Estimates, from a fitted model

# ML-estimated volume per atom [Å^3]; ML-estimated formation enthalpy [eV/at.]
erbium nickel germanide (Er<sub>2</sub>NiGe<sub>2</sub>) (C2/m, #12) = 19.1 -0.87
Li<sub>2</sub>H<sub>5</sub>C<sub>6</sub>SO<sub>5</sub>Br = 11.8 -0.75
zinc tin oxide (Zn<sub>3</sub>SnO) = 16.3 -0.46
potassium niobium oxide (K<sub>3</sub>Nb<sub>2</sub>O<sub>6</sub>) = 15.3 -2.64
iron bismuth molybdenum oxide (FeBi<sub>2</sub>MoO<sub>7</sub>) = 14.2 -1.62
HfNb2S7 = 21 -1.26
Ni3(SnSe)2 = 17.3 -0.35
LiNi(SeO<sub>4</sub>)F = 11.3 -1.54
CeAs<sub>2</sub>H<sub>2</sub>O<sub>6</sub> = 13.5 -1.88
Lu<sub>0.06</sub>Yb<sub>0.94</sub>Al<sub>3</sub>B<sub>4</sub>O<sub>12</sub> = 8.9 -3.17
potassium indium telluride (KIn<sub>4</sub>Te<sub>6</sub>) = 35 -0.54
HHg<sub>2</sub>AsO<sub>4</sub> = 14.4 -0.92
Lu-Au compound LuAu<sub>2</sub> (P-3m1, #164) = 19.5 -0.82
Al2CdSe3I = 29 -0.94
cerium vanadium sulfide (CeVS<sub>4</sub>) = 22 -1.50
Yb3Sc3Rh4S15 = 19.0 -1.49